Surrogate-model predictions

[estimated r2SCAN+rVV10] hexagonal WC(11-20)/rhombohedral La2GeI2(0001) interface (remark: this method failed a lab check: work of separation): separation work = 0.57 J m-2
[estimated r2SCAN+rVV10] tetragonal MnGa(001)/hexagonal Nb4AlC3(0001) interface: separation work = 4.33 J m-2